Rough figures, taken from calculations and perturbed at random

## zircon-type ZrSiO4, La–La defect pair (La_Zr–La_Zr)
approximate HSE06 results
(-1/-2) double acceptor level above the valence band: 0.86 eV

## alpha-Al2O3 (R-3c), C on Al's site next to a vacancy of Al
approximate HSE06 results
(+1/0) donor level above the valence band: 0.85 eV

## HfZrO4 (Pc, No. 7), oxygen–zirconium divacancy (V_O–V_Zr), ordered alloy
approximate HSE06 results
remark: the host may rearrange around v_O–v_Zr(+2); a lower state of v_O–v_Zr(+2) may be missing; the host may rearrange around v_O–v_Zr(+1)
(+2/+1) double donor level above the valence band: 1.48 eV

## ferroelectric orthorhombic HfO2, C–Sr defect pair (C_O–Sr_Hf)
approximate HSE06 results
(0/-1) acceptor level above the valence band: 3.34 eV

## monoclinic Ga2O3, Ti–Zn defect pair (Ti_Ga–Zn_Ga)
approximate HSE06 results
(+2/+1) double donor level above the valence band: 0.56 eV

## C (Fd-3m), Al on C's site next to N on C's site
approximate HSE06 results
(-1/-2) double acceptor level above the valence band: 5.02 eV

## monoclinic ZrO2 (P21/c), Ca on Zr's site next to N on O's site
approximate HSE06 results
remark: the host may rearrange around Ca_Zr–N_O(0); Ca_Zr–N_O(-1) has rearranged away from the named sites; the host may rearrange around Ca_Zr–N_O(-1)
(0/-1) acceptor level above the valence band: 2.32 eV

## 4H-SiC (P6_3mc, No. 186), O–vacancy defect pair (O_C–V_Si)
approximate HSE06 results
(0/-1) acceptor level above the valence band: 1.74 eV

## GaN, Mn–F defect pair (Mn_Ga–F_i)
approximate HSE06 results
remark: Mn_Ga–F_i can rearrange into a lower defect
(0/-1) acceptor level above the valence band: 1.05 eV

## ZnO, O vacancy (V_O)
approximate HSE06 results
(+2/0) transition level above the valence band: 1.8 eV